Approximate values from a learned model for possibly hypothetical materials (not first-principles results):

## NbPtSi on AlN(000-1)
ML-r²SCAN with HSE06 band edges results
remark: this method failed a lab check
Schottky barrier to the conduction band: 2.44 eV

## Zr2Ga/Ge(111) Schottky contact
ML-r²SCAN with HSE06 band edges results
remark: this method failed a lab check
Schottky barrier to the conduction band: 0.49 eV